Surrogate-model predictions

surrogate r2SCAN+rVV10 predicts that the iron diarsenide (001) (Pnnm)/strontium zinc oxide (001) (Pnma) interface has an interface separation energy of 1.6 J/m2.
surrogate r2SCAN+rVV10 predicts that the tungsten (100) (Im3̄m)/RbLuSe₂ (112̄0) (R3̄m) interface (remark: this method failed a lab check: work of separation) has an interface separation energy of 1.4 J/m2.
surrogate r2SCAN+rVV10 gives the manganese aluminum (001) (P4/mmm)/cesium tellurium chloride (100) (Fm3̄m) interface (remark: this method failed a lab check: work of separation) an interface separation energy of 0.5 J/m2.
surrogate r2SCAN+rVV10 predicts that the PdCoO₂ (011̄2) (R3̄m)/LuPd (110) (Pm3̄m) interface has an interface separation energy of 3.2 J/m2.
surrogate r2SCAN+rVV10 predicts that the strontium telluride (100) (Fm3̄m)/4H silicon carbide (112̄0) interface has an interface separation energy of 0.7 J/m2.
surrogate r2SCAN+rVV10 gives the tungsten carbide (101̄0) (P6̄m2)/palladium (100) (Fm3̄m) interface an interface separation energy of 4.3 J/m2.
surrogate r2SCAN+rVV10 predicts that the gold (110) (Fm3̄m)/thallium fluoride (100) (Pbcm) interface (remark: this method failed a lab check: work of separation) has an interface separation energy of 0.7 J/m2.
surrogate r2SCAN+rVV10 gives Pm-3m RuAl(111) on P63/mmc Ti3AlC2(0001) an interface separation energy of 5 J/m2.
surrogate r2SCAN+rVV10 predicts that the cesium bromide (100) (Pm3̄m)/HfPdSn (100) (F4̄3m) interface has an interface separation energy of 0.8 J/m2.
surrogate r2SCAN+rVV10 gives the FeCo (110) (Pm3̄m)/gallium phosphide (110) (F4̄3m) interface (remark: this method failed a lab check: work of separation) an interface separation energy of 2.6 J/m2.
surrogate r2SCAN+rVV10 gives the magnesium metavanadate (001) (C2/m)/germanium dioxide (101) (P4₂/mnm) interface an interface separation energy of 1.5 J/m2.
surrogate r2SCAN+rVV10 gives F-43m ScNiBi(110) on Pa-3 ZnSe2(110) an interface separation energy of 2.2 J/m2.
surrogate r2SCAN+rVV10 gives CuPd (110)/ruthenium diboride-type ruthenium diboride (110) (remark: this method has passed no lab check, and failed one on pairs that react) a work of interfacial separation per unit area of 3.7 J/m2.
surrogate r2SCAN+rVV10 gives Sr(001) on Sn-ended Zr2SnC(0001) (211 MAX structure) (remark: this method has passed no lab check, and failed one on pairs that react) a work of interfacial separation per unit area of 2 J/m2.
surrogate r2SCAN+rVV10 predicts that the molybdenum dioxide (101) (P4₂/mnm)/HoRh (110) (Pm3̄m) interface has an interface separation energy of 2.9 J/m2.
surrogate r2SCAN+rVV10 predicts that I4/mmm Sr4As2O(001) on Fm-3m Tl2PtCl6(100) has an interface separation energy of 0.8 J/m2.